# Properties predicted by machine learning

With ML-r2SCAN0, we obtain for AlLaO3 in #12 an electronic permittivity of 3.44. Calculations on CN2O3RaSiSr in #161 with ML-PBE0 yield an electronic permittivity of 2.84. Calculations on Cu3NbS2Se2 in #35 with ML-r²SCAN yield an electronic permittivity of 6.52. Calculations on Ti3Tc2Ge2O14 in P-62c with ML-r2SCAN+U yield an electronic permittivity of 6.10. With ML-r²SCAN, we obtain for F6Fr2GaNa in #166 an electronic permittivity of 2.32. Calculations on Gd2GeO6Pb in #146 with ML-r²SCAN yield an electronic permittivity of 4.76. Calculations on CsBiSiS4 in P21/c with ML-r2SCAN and r2SCAN+rVV10 yield an electronic permittivity of 5.43. Calculations on GaO2Tl in #5 with ML-r²SCAN yield an electronic permittivity by r2SCAN of 4.97. Calculations on Cu2O10PtSr3Y2 in #12 with ML-HSE yield an electronic permittivity of 4.15. With ML-r2SCAN+U+rVV10 and HSE06, we obtain for GeMn2O6 in #12 an electronic permittivity of 5.62. With ML-r²SCAN, we obtain for ordered K1.2Li0.8BaMgH6 in #166 an electronic permittivity by r2SCAN of 3.56. With ML-r²SCAN, we obtain for ordered AgGaTe0.5Se1.5 in #5 an electronic permittivity of 8.4.